# Estimates from a network trained on simulations (not first-principles results)

[ML-r2SCAN+rVV10] P42/nmc ZrO2(001) on P-4m2 AlInP2(100) [zincblende (110)] (remark: this method failed a lab check): interfacial work of separation = 1.2 J/m^2
[ML-GW (G0W0 from r2SCAN)] Nd10S19 (space group P42/n) (remark: 4f levels left out): predicted electronic band gap = 1.4 eV
[ML-r2SCAN] IrSbS (space group P21/c), (110) face: ionization energy = 5.0 eV
[ML-r2SCAN+U+rVV10] Cd2BeO3 (space group Pmmn) (remark: without LO-TO splitting): ω_max(Γ) = 839 1/cm
[ML-r2SCAN] Sc3Al6Ag4Au10 (space group P1): incompressibility = 120 GPa
[ML-r2SCAN] CrPd6Ga (space group P4/mmm): formation energy = -0.3 eV atom⁻¹
[ML-r2SCAN] TiV4Ni2W (space group P4mm), (001) face: work function = 4.1 eV
[ML-r2SCAN] TiFe/O-terminated diamond(100) stack: interface energy = -5.4 J/m^2
[ML-r2SCAN+rVV10] PbLa2Br2 (space group P-3m1) (remark: without LO-TO splitting): ω_max(Γ) = 148 1/cm
[ML-r2SCAN+rVV10 with HSE06 band edges] tetragonal BaAu2O4(110) deposited on tetragonal SrHCl(001): valence-band offset (BaAu2O4 minus SrHCl) = 0.3 eV
[ML-r2SCAN] BaCd8B2Se12S2 (space group P-1), at T = 300 K: k_L (no isotope scattering) = 0.5 W/(m K)
[ML-r2SCAN+rVV10] HfZrO4 (space group P-421m), (001) surface: surface energy γ = 1.7 J/m^2
[ML-r2SCAN+rVV10] PbGeS3 (space group P21/c): effective mass of a hole (m*_h) = 1.0 m_0
[ML-r2SCAN+rVV10 with HSE06 band edges] tetragonal SnF4(001) deposited on monoclinic MgWO4(010): valence-band offset (SnF4 minus MgWO4) = -4.1 eV
[ML-GW (G0W0 from r2SCAN)] CaHfN2 (space group R-3m): predicted electronic band gap = 1.6 eV
[ML-r2SCAN] Sr(N3)2 (space group P21/m): optical permittivity ε_opt = 2.8